Rough figures, taken from calculations and perturbed at random

Crystal & Space group & Case & Functional & Remark & Result \\
\hline
Hf0.5Zr0.5O2 in hafnia's polar orthorhombic form, with Hf and Zr in alternate (001) planes & - & N_O-N_O pair & approximate HSE06 & - & equilibrium binding energy at the conduction band's bottom -0.33 eV \\
monoclinic ZrO2 & P21/c & 1NN complex of Ta substituting for Zr with one Ge atom in place of a host Zr atom & approximate HSE06 & some electrons of Ge_Zr–Ta_Zr(-2) may be the host's own & binding energy (positive if they attract) (Fermi level at the conduction band's bottom) 0.2 eV \\
4H-SiC & - & Cl atom occupying a C site beside Al in place of one Si atom & approximate HSE06 & - & ε(0/-1) referenced to the valence band edge 2.58 eV \\
bixbyite Y2O3 & - & N on the O site next to a H atom at an interstitial site & approximate HSE06 & - & transition level below conduction band (+4/+3) 4.74 eV \\
β-Ga2O3 & C2/m & Li on the Ga sublattice immediately neighbouring Zn substituting for Ga & approximate HSE06 & - & (-1/-2) level measured from the valence band maximum 2 eV \\
wurtzite GaN & P63mc & single Li atom replacing Ga directly beside the Be-on-Ga substitution & approximate HSE06 & - & complex binding energy with E_F at the conduction band's bottom -0.89 eV \\
α-Al2O3 & R-3c & Zn substituting for Al beside a Hf_Al substitution & approximate HSE06 & - & charge transition level (+2/+1) below the conduction band minimum 7.66 eV \\
monoclinic HfO2 & P21/c & Nb_Hf substitution next to the O vacancy & approximate HSE06 & - & binding energy (positive if they attract) (between neutral defects) 0.74 eV \\
SiO2 & - & He interstitial in the 0 charge state, α-quartz & approximate r2SCAN & - & activation energy for migration (along [0 0 1]) 0.13 eV \\
GaSb & - & K_int carrying total charge +1, zinc-blende & approximate HSE06 & - & energy barrier for diffusion (excluding formation) (in all three dimensions) 1.14 eV \\
rhombohedral LaAlO3 & - & vacancy of Al next to a vacancy of O & approximate HSE06 & - & thermodynamic charge transition level (-1/-2) from the valence band 4.13 eV \\
cubic GaAs & - & vacancy on the As sublattice as a nearest neighbour of a single N atom replacing As & approximate HSE06 & N_As–v_As(-3) can rearrange into a lower defect; N_As–v_As can rearrange into a lower defect; at or just beyond a band edge in HSE06 & ε(-1/-3) referenced to the valence band edge 1.14 eV \\